Estimates, from a fitted model

Columns: ML-estimated band gap [eV]; ML-estimated total thermal conductivity [W/(m K)]
Na2Hf2Hg3S8, 2.4 0.71
CrMnVO5 (P-1), 1.8 3.17
SiAsPd (Cc), 0.8 7.9
Zr0.85Si0.15Se2O6, 5.0 2.09
Cs2AgPr0.3Bi0.7Cl6, 2.9 0.336
BaN10, 4.7 1.94
CuH4CS5, 2.8 1.48
Sr3AsN, 1.2 1.92
SrCa6La4Ti4O21, 3.8 1.77
Y0.9La0.1Al3In4O12, 4.6 3.42
ZrCu3Se4 (P-43m), 1.9 4.04
Ba3Si3H2O10, 6.7 1.73
Ba5Si5.6Ge2.4O21, 5.9 1.89
Ge0.49Sn0.51Sb2Te4 (R-3m), 0.37 0.63
LiZn2InO4, 3.2 11.0
Zn0.54Mg0.46Ga2O4, 4.7 7.8
Sr2Ca0.95B0.05MoO6, 2.7 2.44
Ba4In4GeSe12, 2.2 0.60
Ru13H6S12, 1.3 7.2
ZnAl4Sb4Se, 1.6 8.2
CrSnS3, 0.9 1.53
KIrO6, 1.1 2.65
BiErMo2Se9, 0.8 0.91
FeSeF7, 3.4 1.68